Estimates from a network trained on simulations for known or invented materials:

| Formula | Space group | Theory | Estimated SOC-corrected band gap [eV] |
|---|---|---|---|
| Y2As2TeS | Imm2, no. 44 | ML-r2SCAN meta-GGA | 0.00 |
| Cs2H2S | I4/mmm, no. 139 | ML-HSE06 hybrid DFT | 3.82 |
| RbNaPdF6 | P312, no. 149 | ML-HSE06 hybrid DFT | 4.55 |
| Cs2KGa3F12 | R-3m | ML-r2SCAN meta-GGA | 6.59 |
| Co5Hf3In8 | R-3m, no. 166 | ML-r2SCAN meta-GGA | 0.00 |
| TlAg3Se2 | C2/m, no. 12 | ML-r2SCAN meta-GGA | 0.33 |
| ordered Zr1.5Ti0.5Bi | Immm, no. 71 | ML-r2SCAN meta-GGA | 0.00 |
| Mg7CdTe3S21 | P-1, no. 2 | ML-GW (G0W0 from r²SCAN) | 2.72 |
| BiAu3Sc4O12 | Im-3, no. 204 | ML-r2SCAN meta-GGA | 2.04 |
| MnSnI3Br | R-3m, no. 166 | ML-HSE06 hybrid DFT | 2.53 |
| Ca2Ti2O5Cl2 | Pnma, no. 62 | ML-HSE06 hybrid DFT | 4.26 |
| Zr2Pt9Ag | P4/mmm, no. 123 | ML-r2SCAN meta-GGA | 0.00 |
| SrZnI4 | C2/m, no. 12 | ML-r²SCAN+U+rVV10 | 3.00 |
| LaY2Cu | P4/mmm, no. 123 | ML-r2SCAN meta-GGA | 0.00 |
| Na2S2O8 | P-1, no. 2 | ML-r2SCAN meta-GGA | 4.73 |
| Rb3KTe2O8 | P-3m1 | ML-HSE06 hybrid DFT | 4.72 |